Machine-learning estimates for known or invented materials (not first-principles results)

When Au3W/HfSiO4, with 2 O/nm² at the interface is calculated with ML-r2SCAN (remark: a learned potential made the glass; this method failed a lab check), the WF_eff is 5.30 eV.
When Ir3Ru/Al2O3, with 4.5 O/nm² at the interface is calculated with ML-r2SCAN (remark: a learned potential made the glass; this method failed a lab check), the WF_eff is 5.77 eV.
When Hf3Ge/Al2O3 is calculated with ML-r2SCAN (remark: a learned potential made the glass; this method failed a lab check), the WF_eff is 3.72 eV.
When Cu3Be/Al2O3, with 7 O/nm² at the interface is calculated with ML-r2SCAN (remark: a learned potential made the glass; this method failed a lab check), the WF_eff is 5.14 eV.
When crystalline W3TaN4/Al2O3, with 7 O/nm² at the interface is calculated with ML-r2SCAN (remark: a learned potential made the glass; this method failed a lab check), the WF_eff is 5.59 eV.
When Zr3Sr/ZrO2 is calculated with ML-r2SCAN (remark: a learned potential made the glass; this method failed a lab check), the WF_eff is 3.55 eV.
When Y3Pt on amorphous SiO2 is calculated with ML-r2SCAN (remark: a learned potential made the glass; this method failed a lab check), the WF_eff is 3.18 eV.
We ran ML-r2SCAN on V3Pd/Al2O3 (remark: a learned potential made the glass; this method failed a lab check) and found that its WF_eff is 4.14 eV.